A fitted model's guesses for materials that may not exist (not first-principles results).

I4/mcm Mo2B(101) on P63/mmc Li3P(0001) / ML-r²SCAN+rVV10 (remark: this method failed a lab check) / work of interfacial separation 1.96 J/m2
amorphous B15Ca67H18 (mass density 2.148 g cm⁻³) / ML-r²SCAN+rVV10 (remark: a learned potential made the glass) / E-modulus 30.2 GPa
monoclinic MgTa2Ir3Sb3 [Cc, No. 9], Se-for-Sb substitution (Se_Sb), in the growth limit that most favours this defect / ML-r²SCAN with HSE06 band edges (remark: further charges may be stable) / defect formation energy with E_F halfway between the VBM and CBM 2.25 eV
orthorhombic RbAgSe4 [P2_12_12_1, No. 19], N-for-Se substitution (N_Se) / ML-hybrid DFT (HSE06) (remark: further charges may be stable) / acceptor ionization energy (0/−1) 1.14 eV
(100)-oriented orthorhombic Ba3GeSe surface [Pnma, No. 62] / ML-r²SCAN+rVV10 / E_vac − E_VBM 1.95 eV
In0.9375Ga0.0625As/In0.25Al0.6875Ga0.0625As on AlAs0.6875Sb0.3125(001) / ML-HSE06+SOC (remark: this method failed a lab check) / E_v(In0.9375Ga0.0625As) - E_v(In0.25Al0.6875Ga0.0625As) 0.50 eV
orthorhombic AlNi2Si3 [Pnma, No. 62] / ML-r²SCAN, quasi-harmonic to first order / average linear CTE at 300 K (r2SCAN) 9.2 ×10⁻⁶ K⁻¹
AcP [P63mc] / ML-DFT (r2SCAN) / directionally averaged lattice thermal conductivity κ_l at 300 K for a monoisotopic composition (Peierls–Boltzmann equation, r2SCAN) 14.6 W/m-K
amorphous Si60La24Al16 oxynitride with 26% N / ML-r²SCAN+rVV10 (remark: a learned potential made the glass) / formation energy -2.70 eV atom⁻¹
orthorhombic HgCdSnS4 [Imma, No. 74] / ML-r²SCAN+rVV10 / heat of formation -0.49 eV atom⁻¹
PtTe/ML GaSe junction / ML-r²SCAN+rVV10 with HSE06 band edges (remark: this method failed a lab check) / Schottky barrier to the conduction band 1.36 eV
rhombohedral ordered Sc0.2Al0.8N [R3m, No. 160] / ML-DFT (r2SCAN) / shear modulus G 106 GPa